Calculated results with some random noise added

* baddeleyite-type hafnia, carbon dopant on an oxygen site next to a hydrogen interstitial: approximate HSE06 pairing energy for Fermi level in the middle of the gap (positive means attraction) 1.58 eV
* HfZrO4 (Pc), C on O's site next to interstitial H, an ordered alloy: approximate HSE06 E(-1/-3) - E_VBM 4.53 eV
* 4H-silicon carbide, phosphorus dopant on a carbon site next to silicon on the carbon site: approximate HSE06 pairing energy for (P_{C}-Si_{C})⁺² from P_{C}⁺¹ + Si_{C}⁺¹ (positive means attraction) -0.36 eV
* GaAs (gallium arsenide), copper dopant on a gallium site next to an indium dopant on a gallium site: approximate HSE06 pairing energy for neutral defects (positive means attraction) 0.42 eV
* α-Al2O3 (R-3c), F on O's site next to Mg on Al's site: approximate HSE06 pairing energy for (F_{O}-Mg_{Al})⁺¹ from F_{O}⁺¹ + Mg_{Al}⁰ (positive means attraction) 0.53 eV
* InGaZnO₄ (IGZO) (P2/m, No. 10), silicon dopant on a gallium site next to zinc on the gallium site, ordered arrangement of the alloy atoms: approximate HSE06 pairing energy for (Si_{Ga}-Zn_{Ga})⁺¹ from Si_{Ga}⁺¹ + Zn_{Ga}⁰ (positive means attraction) 0.03 eV
* GaN (gallium nitride), boron dopant on a gallium site next to a gallium vacancy defect: approximate HSE06 (remark: B_Ga–v_Ga can rearrange into a lower defect) pairing energy for (B_{Ga}-Vac_{Ga})⁰ from B_{Ga}⁰ + Vac_{Ga}⁰ (positive means attraction) 0.56 eV
* β-silicon nitride (P6₃/m, No. 176), aluminum dopant on a silicon site next to a magnesium dopant on a silicon site: approximate HSE06 (remark: the host may rearrange around Al_Si–Mg_Si(+1)) E(+1/0) - E_VBM 0.25 eV